# A fitted model's guesses (not first-principles results)

At the ML-r2SCAN meta-GGA level, rhombohedral Ba$_{2}$Pb(AsO$_{4}$)$_{2}$ (No. 166) (300 K) shows an isotopically pure lattice thermal conductivity of 1.01 W m⁻¹ K⁻¹.
According to ML-r2SCAN+rVV10, Cd4SnSe6 (Cc) has a B$_{0}$ of 37.5 GPa.
At the ML-r2SCAN meta-GGA level, a-SiO$_{2}$/a-HfO$_{2}$ (oxide layer: 50% Ta + 50% Pm) (remark: a learned potential made the glass; this method failed a lab check; the HfO2 is largely crystalline) shows a V$_{t}$ shift of -0.280 V.
According to ML-r2SCAN meta-GGA, a LaPd$_{5}$/BAs (001) Schottky junction has an interfacial energy σ of -0.02 J/m2.
According to ML-r2SCAN+rVV10 with HSE06 band edges, monolayer ZrSe2 on RhTe2 (remark: this method failed a lab check) has an electron Schottky barrier of 0.27 eV.
According to ML-HSE06+SOC, the junction between GaAs$_{1-x}$Sb$_{x}$ (x = 0.375) and In$_{0.625}$Al$_{0.3125}$Ga$_{0.0625}$As, pseudomorphic on InP(001) (remark: this method failed a lab check) has a valence-band offset (GaAs$_{0.625}$Sb$_{0.375}$ minus In$_{0.625}$Al$_{0.3125}$Ga$_{0.0625}$As) of 0.49 eV.
According to ML-r2SCAN meta-GGA, amorphous 80.2PbO-19.8Nb$_{2}$O$_{5}$ (mol%) (remark: a learned potential made the glass) has a static relative permittivity ε$_{r}$ of 23.4.
According to ML-r2SCAN+rVV10, Au (100)/InSb (110) (remark: this method failed a lab check) has a separation work of 1.44 J/m2.
At the ML-RPBE level, a (10-11)-oriented surface of trigonal ordered Rb$_{1.5}$K$_{0.5}$BaCu (No. 164) shows a RPBE adsorption energy of CO of -0.50 eV.
At the ML-r2SCAN with HSE06 band edges level, interstitial H in Na2Zn(OH)4 (P21/c) (remark: further charges may be stable) shows a trap level E$_{t}$ − E$_{v}$ (+1/0) of 4.23 eV.
According to an ML model of a dielectric-dependent hybrid+SOC, the junction between β-InGaO$_{3}$ and β-Al$_{x}$In$_{1-x}$GaO$_{3}$ (x = 0.5), pseudomorphic on β-Al$_{1.25}$Ga$_{0.75}$O$_{3}$(−201) (remark: this method failed a lab check) has a conduction-band offset (β-Al$_{0.5}$In$_{0.5}$GaO$_{3}$ minus β-InGaO$_{3}$) of 0.58 eV.
According to ML-r2SCAN meta-GGA, Hf3Zr2Ge3 (Cmcm) has a shear modulus G of 80 GPa.
At the ML-HSE06 on a learned potential's paths level, migration of the Rb vacancy in hexagonal ordered Cs$_{0.5}$Rb$_{0.5}$GdO$_{2}$ (No. 187) (ion charge: 2, path: the easiest) shows an activation energy for migration of 0.48 eV.
According to ML-r2SCAN meta-GGA, a (111)-oriented surface of monoclinic AgInO(AsO$_{4}$) (No. 11) has an ionization energy of 6.93 eV.
According to ML-r2SCAN with hybrid band edges, the Si$_{0.9}$Nb$_{0.1}$O$_{1.76}$N$_{0.2}$/4H-SiC heterojunction (remark: a learned potential made the glass; this method failed a lab check) has an electron injection barrier of 1.75 eV.
At the ML-r2SCAN+rVV10 level, Ag2CdSiSeS3 (Cm) (at 300 K) shows an isotopically pure lattice thermal conductivity of 0.57 W m⁻¹ K⁻¹.
At the ML-r2SCAN meta-GGA level, a (10-10)-oriented surface of hexagonal Zr$_{2}$PbB$_{2}$ (No. 187) shows a work function of 3.80 eV.
At the ML-HSE06 with spin-orbit coupling where it matters, over all directions level, orthorhombic BaSi$_{2}$O$_{5}$ (No. 64) shows an effective mass of electrons of 0.46 m_0.
According to ML-r2SCAN+rVV10, a-Te$_{65}$P$_{6}$Se$_{29}$ (remark: a learned potential made the glass) has a modulus of elasticity of 17.9 GPa.
According to ML-r2SCAN meta-GGA, orthorhombic Ag$_{2}$ZrF$_{6}$ (No. 44) has an effective mass of electrons of 0.61 m_0.
According to ML-r2SCAN+rVV10, cubic ZrO$_{2}$ (111)/Cs$_{2}$SnCl$_{6}$ (111) (remark: this method failed a lab check) has a separation work of 0.31 J/m2.
At the ML-r2SCAN meta-GGA level, monoclinic Tl3Ca2USe6 (C2/m, No. 12) shows a r2SCAN-calculated ε$_{inf}$ of 7.56.
At the ML-r2SCAN meta-GGA level, monoclinic Mo$_{8}$InC$_{4}$ (No. 12) shows a room-temperature resistivity of 79 micro-ohm cm.
According to ML-r2SCAN with HSE06's shift, amorphous 71.2TiO$_{2}$-24.1GeO$_{2}$-4.7Al$_{2}$O$_{3}$ (mol%) (remark: a learned potential made the glass; this method failed a lab check) has an estimated optical band gap E$_{g}$ from the Tauc plot of 4.17 eV.
According to ML-HSE06 hybrid DFT, tetragonal ScIn$_{3}$F$_{6}$ (No. 87) has an estimated band-gap energy of 2.78 eV.
According to ML-HSE06+SOC, the junction between Al$_{x}$Ga$_{1-x}$As (x = 0.75) and ZnS$_{0.0625}$Se$_{0.375}$Te$_{0.5625}$, pseudomorphic on Ge(110) (remark: this method failed a lab check) has a valence-band offset (Al$_{0.75}$Ga$_{0.25}$As minus ZnS$_{0.0625}$Se$_{0.375}$Te$_{0.5625}$) of -0.20 eV.
According to ML-r2SCAN+U, monoclinic Ba$_{3}$MgU$_{2}$O$_{9}$ (No. 5) has an estimated band-gap energy of 2.57 eV.
At the ML-r2SCAN meta-GGA level, monoclinic Ca$_{3}$Si$_{2}$As$_{4}$ (No. 15) shows a m$_{h}$ of 0.68 m_0.
According to ML-r2SCAN+rVV10, amorphous 34.4Y$_{2}$O$_{3}$-47.3HfO$_{2}$-18.3B$_{2}$O$_{3}$ (mol%) (remark: a learned potential made the glass) has a formation energy E$_{f}$ of -3.58 eV per atom.
According to an ML model of a dielectric-dependent hybrid+SOC, the junction between La$_{x}$Bi$_{1-x}$ScO$_{3}$ (x = 0.5) and PbHf$_{x}$Ti$_{1-x}$O$_{3}$ (x = 0.5), pseudomorphic on KTa$_{0.25}$Nb$_{0.75}$O$_{3}$(001) (remark: this method failed a lab check) has a conduction-band offset (PbHf$_{0.5}$Ti$_{0.5}$O$_{3}$ minus La$_{0.5}$Bi$_{0.5}$ScO$_{3}$) of -0.58 eV.
According to ML-HSE06 hybrid DFT, a (311)-oriented surface of double perovskite Sr$_{2}$GaTaO$_{6}$ (No. 225) (from the bulk band edges) has an ionization energy of 6.57 eV.
At the ML-r2SCAN meta-GGA level, orthorhombic LiMg$_{3}$Hg (No. 63) shows a ΔH$_{f}$ of -0.19 eV per atom.